Surrogate-model predictions for materials that may not exist:

## orthorhombic Li5BiS4(011) [Immm, No. 71]
ML-r2SCAN results
VBM depth below vacuum: 4.9 eV

## hexagonal La5PtZn2(10-10) [P63cm, No. 185]
ML-RPBE results
adsorption energy of atomic nitrogen at the GGA-RPBE level: -2.4 eV

## Ca0.7La0.3O1.15–4H-SiC interface
ML-r²SCAN with hybrid band edges results
remark: a learned potential made the glass; this method failed a lab check
conduction band offset (Ca0.7La0.3O1.15 relative to 4H-SiC): -0.5 eV

## amorphous Al50Zr31Hf19 oxide
ML-r2SCAN results
remark: a learned potential made the glass
ε(0): 15